Rough figures, taken from calculations and perturbed at random.

If you need the change in band lineup (Al$_{0.25}$Ga$_{0.75}$As minus GaAs) for Sb substituting for As at the Al$_{0.25}$Ga$_{0.75}$As/GaAs(001) heterointerface (1.56×10¹⁴ atoms/cm²), approximate HSE06 hybrid DFT gives 0.01 eV.
Based on approximate r2SCAN meta-GGA, the change in ΔE$_v$ and ΔE$_c$ (Si$_{0.75}$Ge$_{0.25}$ − Si) for Sn incorporated on Ge or Si sites at the boundary between the Si$_{0.75}$Ge$_{0.25}$ layer and the underlying Si(001) (1.69×10¹⁴ atoms/cm²) (remark: the alloy is an ordered stand-in) is estimated at about 0.00 eV.
Question: For Bi substituting for As at the In$_{0.5}$Al$_{0.5}$As/In$_{0.5}$Ga$_{0.5}$As(001) heterointerface (1.44×10¹⁴ atoms/cm²), what is the change in band lineup (In$_{0.5}$Al$_{0.5}$As minus In$_{0.5}$Ga$_{0.5}$As) in approximate r2SCAN meta-GGA? Answer: about 0.00 eV.
For the change in band lineup (In$_{0.5}$Al$_{0.5}$As minus In$_{0.5}$Ga$_{0.5}$As) of P in place of As at the interface of In0.5Al0.5As on In0.5Ga0.5As(001) (0.72×10¹⁴ per cm²), approximate r2SCAN meta-GGA yields about 0.0 eV.
We consider Al in place of Ga or In at the interface of In0.5Ga0.5P on GaAs(001) (0.78×10¹⁴ per cm²), for which the approximate r2SCAN meta-GGA change in band lineup (In$_{0.5}$Ga$_{0.5}$P minus GaAs) is -0.02 eV.
The change in ΔE$_v$ and ΔE$_c$ (Si$_{0.75}$Ge$_{0.25}$ − Si) obtained with approximate HSE06 hybrid DFT for the Si$_{0.75}$Ge$_{0.25}$/Si(001) interface containing O interstitials (1.69×10¹⁴ atoms/cm²) (remark: the alloy is an ordered stand-in; a nearly equal site gives another shift) is about 0.1 eV.
The change in ΔE$_v$ and ΔE$_c$ (Si$_{0.75}$Ge$_{0.25}$ − Si) obtained with approximate r2SCAN meta-GGA for C incorporated on Ge or Si sites at the boundary between the Si$_{0.75}$Ge$_{0.25}$ layer and the underlying Si(001) (1.69×10¹⁴ atoms/cm²) (remark: the alloy is an ordered stand-in) is -0.04 eV.
For lead occupying the germanium site at the interface of GaAs grown on (110)-oriented germanium (1.46×10¹⁴ atoms/cm²), we find the approximate r2SCAN meta-GGA change in ΔE$_v$ and ΔE$_c$ (GaAs − Ge) to be about 0.0 eV.
[approximate r2SCAN meta-GGA] The change in band lineup (Al$_{0.25}$Ga$_{0.75}$As minus GaAs) for P substituting for As at the Al$_{0.25}$Ga$_{0.75}$As/GaAs(001) heterointerface (1.56×10¹⁴ atoms/cm²) is about 0.0 eV.
Q: What is the approximate r2SCAN meta-GGA change in band lineup (In$_{0.25}$Ga$_{0.75}$N minus GaN) for Mn replacing Ga or In at the interface of In$_{0.25}$Ga$_{0.75}$N grown on GaN(0001) (2.85×10¹⁴ atoms/cm²) (remark: a nearly equal site gives another shift)? A: about 0.11 eV.
Within approximate r2SCAN meta-GGA, the change in band lineup (In$_{0.5}$Al$_{0.5}$As minus InP) for an interstitial chlorine atom at the interface of In$_{0.5}$Al$_{0.5}$As grown on (001)-oriented InP (1.43×10¹⁴ atoms/cm²) (remark: a nearly equal site gives another shift) comes to about -0.1 eV.
The change in band lineup (In$_{0.25}$Ga$_{0.75}$N minus GaN) obtained with approximate HSE06 hybrid DFT for P substituting for N at the In$_{0.25}$Ga$_{0.75}$N/GaN(0001) heterointerface (2.85×10¹⁴ atoms/cm²) is -0.2 eV.
Result for Cl as an interstitial at the interface of InAs on GaSb(001) (1.33×10¹⁴ per cm²), approximate HSE06 hybrid DFT level, change in band lineup (InAs minus GaSb): about 0.2 eV.
The change in ΔE$_v$ and ΔE$_c$ (Si$_{0.5}$Ge$_{0.5}$ − Si) obtained with approximate HSE06 hybrid DFT for Pb in place of Ge or Si at the interface of Si0.5Ge0.5 on Si(001) (1.69×10¹⁴ per cm²) (remark: the alloy is an ordered stand-in) is -0.01 eV.
The change in band lineup (In$_{0.5}$Ga$_{0.5}$P minus GaAs) for Bi in place of As or P at the interface of In0.5Ga0.5P on GaAs(001) (0.78×10¹⁴ per cm²), according to approximate r2SCAN meta-GGA, is about 0.02 eV.
In the approximate r2SCAN meta-GGA description of H as an interstitial at the interface of In0.25Ga0.75As on GaAs(001) (1.56×10¹⁴ per cm²), the change in band lineup (In$_{0.25}$Ga$_{0.75}$As minus GaAs) is -0.03 eV.
The predicted change in ΔE$_v$ and ΔE$_c$ (GaAs − Ge) for silicon occupying the germanium site at the interface of GaAs grown on (001)-oriented germanium (0.78×10¹⁴ atoms/cm²), using approximate r2SCAN meta-GGA, is about 0.01 eV.
